Compound & Symmetry & Theory & Result \\
\hline
Mg3PTe4 (210) & No. 31 & an ML model of the study of adsorption in HSE06 (starting from r²SCAN+rVV10's structures) & E_ad of O using HSE06 -0.02 eV \\
GeTe (0001) & No. 166 & ML-BEEF-vdW, on RPBE's structures & E_ads(H) from BEEF-vdW 1.05 eV \\